Calculated results with some random noise added

Formula  Space group  System  Method  Remark  Result
4H-silicon carbide  -  vanadium replacing silicon complexed with interstitial carbon  approximate HSE06 hybrid DFT  at or just beyond a band edge in HSE06  transition level above valence band (-1/-2) 3.24 eV
wurtzite ZnO  P63mc  Cu on Zn's site next to a vacancy of Zn  approximate HSE06 hybrid DFT  -  binding energy (positive if they attract) (Fermi level at the conduction band's bottom) 0.23 eV
B1 magnesium oxide  -  N(O)-V(Mg) pair  approximate HSE06 hybrid DFT  N_O–v_Mg can rearrange into a lower defect  transition level above valence band (+1/-1) 1.49 eV
tetragonal germanium dioxide  -  F(O)-F(O) pair  approximate HSE06 hybrid DFT  -  binding energy (positive if they attract) (F_O(+1) + F_O(+1) → F_O–F_O(+2)) 0.01 eV
zinc-blende indium phosphide  F-43m  Cd(In)-H(i) pair  approximate HSE06 hybrid DFT  -  binding energy (positive if they attract) (between neutral defects) 1.87 eV
2H-WS2  P63/mmc  Cl on S's site next to O on S's site  approximate HSE06 hybrid DFT  at or just beyond a band edge in HSE06  transition level below conduction band (0/-1) -0.37 eV
HfSiO4  I41/amd  F migration by the vacancy mechanism, zircon-type, on O's site, paired with a vacancy of O, charge +3  approximate r2SCAN meta-GGA  The guest and the vacancy have formal charges of one sign, so they may repel, and be kept together only by the definition; The r2SCAN search in 324 sites also met a path whose top is at only about 1.7 eV  migration barrier (in all three dimensions) 2.51 eV
wurtzite GaN  P63mc  P on N's site next to P on N's site  approximate HSE06 hybrid DFT  -  binding energy (positive if they attract) (between neutral defects) -0.1 eV